Estimates for ideal, clean interfaces

Within surrogate r²SCAN+rVV10, I4/mcm Mo5Ge3(100) on Im-3m Nb(100) is found to have an interfacial work of separation of 3.4 J m-2. Within surrogate r²SCAN+rVV10, a tetragonal WSi2(110)/trigonal AgScSe2(10-10) stack (remark: this method failed a lab check: work of separation) is found to have an interfacial work of separation of 1.6 J m-2. Within surrogate r²SCAN+rVV10, R-3m MgAl2Se4(0001) on P-3m1 CaCd2As2(0001) is found to have an interfacial work of separation of 0.3 J m-2. P6/mmm NbAu2(10-10) on P42/mnm FeF2(101) was studied in surrogate r²SCAN+rVV10 (remark: this method failed a lab check: work of separation), where its interfacial work of separation equals 2.4 J m-2. Pnma YCuS2(001) on Fm-3m CaF2(111) was studied in surrogate r²SCAN+rVV10, where its interfacial work of separation equals 0.3 J m-2. an orthorhombic CaB2O4(001)/cubic Rb2SnCl6(110) stack was studied in surrogate r²SCAN+rVV10, where its interfacial work of separation equals 0.2 J m-2. Within surrogate r²SCAN+rVV10, a trigonal Ti2O(01-11)/zircon-type NbBO4(110) stack (remark: this method failed a lab check: work of separation) is found to have an interfacial work of separation of 2.4 J m-2. Within surrogate r²SCAN+rVV10, a cubic MgPd(111)/orthorhombic Pd2B(010) stack is found to have an interfacial work of separation of 3 J m-2. the Cu3Au(111)/rutile-structured MgF2(101) interface was studied in surrogate r²SCAN+rVV10 (remark: this method failed a lab check: a work of adhesion's change between two substrates), where its interfacial work of separation equals 0.6 J m-2. Within surrogate r²SCAN+rVV10, an orthorhombic BaPd(010)/trigonal Ti2O(10-10) stack is found to have an interfacial work of separation of 2 J m-2. a tetragonal TaTe4(100)/trigonal Co2AlSi2(11-20) stack was studied in surrogate r²SCAN+rVV10, where its interfacial work of separation equals 1 J m-2. Within surrogate r²SCAN+rVV10, a hexagonal Hf5Ge3(10-10)/hexagonal Sm(0001) stack is found to have an interfacial work of separation of 2.9 J m-2. a fcc Cu(110)/rhombohedral RbYS2(0001) stack was studied in surrogate r²SCAN+rVV10 (remark: this method failed a lab check: work of separation), where its interfacial work of separation equals 0.3 J m-2. Within surrogate r²SCAN+rVV10, a rhombohedral RbNdS2(0001)/hexagonal CdSe(0001)A stack is found to have an interfacial work of separation of 0.3 J m-2. a face-centered cubic Th(100)/chalcopyrite-type ZnSnSb2(110) stack was studied in surrogate r²SCAN+rVV10 (remark: this method failed a lab check: work of separation), where its interfacial work of separation equals 1.9 J m-2. Cmcm ZrSi2(021) on P63/mmc Dy(10-11) was studied in surrogate r²SCAN+rVV10, where its interfacial work of separation equals 2.9 J m-2. Within surrogate r²SCAN+rVV10, a cubic LuPd(110)/orthorhombic Si2CN4(100) stack (remark: this method failed a lab check: work of separation) is found to have an interfacial work of separation of 2.1 J m-2. Im-3m Ta(100) on P4/mmm CoPt(101) was studied in surrogate r²SCAN+rVV10, where its interfacial work of separation equals 4.7 J m-2. Within surrogate r²SCAN+rVV10, a TiO2(100) [P42/mnm]/rhombohedral Bi4Te3(10-14) stack is found to have an interfacial work of separation of 0.5 J m-2. Within surrogate r²SCAN+rVV10, a rhombohedral GeTe(11-20)/tetragonal BaZrN2(001) stack is found to have an interfacial work of separation of 0.6 J m-2. a hexagonal YB2(10-10)/tetragonal MoSi2(001) stack was studied in surrogate r²SCAN+rVV10, where its interfacial work of separation equals 4.2 J m-2. Within surrogate r²SCAN+rVV10, a cubic MgAu(111)/cubic SrTl(110) stack is found to have an interfacial work of separation of 1.7 J m-2. Within surrogate r²SCAN+rVV10, Fm-3m MgS(100) on R-3m SnSb2Te4(0001) is found to have an interfacial work of separation of 0.3 J m-2. Pm-3m TiRu(110) on F-43m TaRuSb(110) was studied in surrogate r²SCAN+rVV10 (remark: this method failed a lab check: work of separation), where its interfacial work of separation equals 4.8 J m-2.